Machine-learning estimates for materials that may not exist (not simulated directly)

| Formula | Space group | Theory | Result |
|---|---|---|---|
| MnPt2In2 | P-3m1, #164 | ML-r2SCAN | intrinsic resistivity at 300 K 10.1 micro-ohm cm |
| KCoPt2O6 | P-31m | ML-HSE06 | predicted band gap 3.65 eV |
| MnPt(SO4)2 | C2/m, #12 | ML-HSE06 | electronic contribution to the dielectric constant 3.08 |
| BST50(110) [perovskite (100)]/palladium sulfide (110) interface | - | ML-r²SCAN+rVV10 with HSE06 band edges | ΔEv (BaSrTi2O6 relative to PdS) -1.18 eV |